Surrogate-model predictions

hexagonal Re(0001)/cubic YB12(110) junction by ML-r2SCAN+rVV10 -> work of separation per unit area 5.15 J/m²
Fm-3m Cu(110) on I-42d AgInSe2(110) by ML-r2SCAN+rVV10 (remark: this method failed a lab check: work of separation) -> work of separation per unit area 1.62 J/m²
monoclinic Cu2GeSe3(010)/orthorhombic InI(111) junction by ML-r2SCAN+rVV10 -> work of separation per unit area 0.45 J/m²
cubic LaNi2(111)/CsCl-type HoHg(111) junction by ML-r2SCAN+rVV10 -> work of separation per unit area 2.78 J/m²
cubic Laves phase PrPt2(111)/tetragonal Hf2Ge(112) junction by ML-r2SCAN+rVV10 -> work of separation per unit area 3.94 J/m²
α2-Ti3Al(10-10)/orthorhombic V6Si5(110) junction by ML-r2SCAN+rVV10 -> work of separation per unit area 4.26 J/m²
monoclinic HfTe3(001)/bcc W(100) junction by ML-r2SCAN+rVV10 -> work of separation per unit area 2.26 J/m²
orthorhombic Cu2GeTe3(121)/SnSe(100) (Pnma) junction by ML-r2SCAN+rVV10 (remark: this method failed a lab check: work of separation) -> work of separation per unit area 0.34 J/m²